Surrogate-model predictions

crystal  space group  case  method  remark  result
rhombohedral LaAlO$_3$  -  complex formed by interstitial chromium and a tungsten-for-lanthanum substitution  ML-estimated hybrid DFT (HSE06)  shallow levels aren't counted  (-/0) defect level above the top of the valence band 4.46 eV
β-Ga2O3  C2/m  F on O's site next to P on Ga's site  ML-hybrid DFT (HSE06)  shallow levels aren't counted  (+/3+) defect level above the top of the valence band 2.97 eV
α-Al2O3  R-3c  Ga on O's site next to Y on Al's site  ML-estimated hybrid DFT (HSE06)  shallow levels aren't counted  (0/+) defect level above the top of the valence band 3.72 eV
C  Fd$\bar{3}$m  complex formed by interstitial chromium and a substitutional magnesium impurity  ML-hybrid DFT (HSE06)  shallow levels aren't counted  (0/+) defect level above the top of the valence band 2.02 eV